formula, method, remark, electron injection barrier [eV]
Au3Zn on ZnO(10-10), ML-r2SCAN with HSE06 band edges, this method failed a lab check, 0.11
Re2P/SiGe(100) Schottky contact, ML-r2SCAN with HSE06 band edges, this method failed a lab check, 0.70
"Hf3Rh5 on Si(111), with segregated Ge", ML-r2SCAN with HSE06 band edges, this method failed a lab check, 0.58
CaSn3/Ge(100) Schottky contact, ML-r2SCAN with HSE06 band edges, this method failed a lab check, 0.34
RuB2/CdZnTe2(001) Schottky contact, ML-r2SCAN with HSE06 band edges, this method failed a lab check, 0.65
Rh3Te2/4H-SiC(000-1) Schottky contact, ML-r2SCAN with HSE06 band edges, this method failed a lab check, 1.35
NbB/3C-SiC(110) Schottky contact, ML-r2SCAN with HSE06 band edges, this method failed a lab check, 0.57
NbO/ZnTe(110) Schottky contact, ML-r2SCAN with HSE06 band edges, this method failed a lab check, 1.25
Ir2Si on AlN(000-1), ML-r2SCAN with HSE06 band edges, this method failed a lab check, 2.15
BeCo/ZnO(0001) Schottky contact, ML-r2SCAN with HSE06 band edges, this method failed a lab check, -0.86
LaCu2/InP(100) Schottky contact, ML-r2SCAN with HSE06 band edges, this method failed a lab check, 0.00
WIr/AlGaN2(10-10) Schottky contact, ML-r2SCAN with HSE06 band edges, this method failed a lab check, 2.03
VP/AlGaSb2(110) Schottky contact, ML-r2SCAN with HSE06 band edges, this method failed a lab check, 0.46
YSn3/AlGaN2(000-1) Schottky contact, ML-r2SCAN with HSE06 band edges, this method failed a lab check, 1.65
Sc3CoC4/GaP(110) Schottky contact, ML-r2SCAN with HSE06 band edges, this method failed a lab check, 1.05
LaZn/Ge(100) Schottky contact, ML-r2SCAN with HSE06 band edges, this method failed a lab check, 0.27
WRh3/β-Ga2O3(010) Schottky contact, ML-r2SCAN with HSE06 band edges, this method failed a lab check, 0.82
YTe/SiGe(110) Schottky contact, ML-r2SCAN with HSE06 band edges, this method failed a lab check, 0.75
YPd3 on AlGaN2(10-10), ML-r2SCAN with HSE06 band edges, this method failed a lab check, 1.99
Sm/3C-SiC(100) Schottky contact, ML-r2SCAN with HSE06 band edges, this method failed a lab check; 4f levels left out, 0.47
V3Ge/AlN(10-10) Schottky contact, ML-r2SCAN with HSE06 band edges, this method failed a lab check, 2.46
V2C/diamond(111) Schottky contact, ML-r2SCAN with HSE06 band edges, this method failed a lab check, 4.15
TaRh3/ZnO(000-1) Schottky contact, ML-r2SCAN with HSE06 band edges, this method failed a lab check, 0.10
ZrOs/c-BN(110) Schottky contact, ML-r2SCAN with HSE06 band edges, this method failed a lab check, 2.91
Ir2Si on H-terminated diamond(111), ML-r2SCAN with HSE06 band edges, this method failed a lab check, 4.78
W/Ge(100) Schottky contact, ML-r2SCAN with HSE06 band edges, this method failed a lab check, 0.60
ScPd3/AlGaAs2(110) Schottky contact, ML-r2SCAN with HSE06 band edges, this method failed a lab check, 0.87
LaIr2/ZnO(000-1) Schottky contact, ML-r2SCAN with HSE06 band edges, this method failed a lab check, 0.05
Mo2N/GaN(000-1) Schottky contact, ML-r2SCAN with HSE06 band edges, this method failed a lab check, 1.37
Nb3Ga on Cd2SeTe(001), ML-r2SCAN with HSE06 band edges, this method failed a lab check, 0.09
ZrPd3/GaN(10-10) Schottky contact, ML-r2SCAN with HSE06 band edges, this method failed a lab check, 0.93
Ti5Sn3/O-terminated diamond(100) Schottky contact, ML-r2SCAN with HSE06 band edges, this method failed a lab check, 2.87